Properties predicted by machine learning for possibly hypothetical materials

With an ML model of a learned potential, we obtain for glassy Ga0.28Te0.37S0.35 a dens. of 4.5 g/cm^3.

With ML-DFT-r2SCAN, we obtain for MgTcB4 (Cmmm) an intraband plasma frequency of 3.1 eV.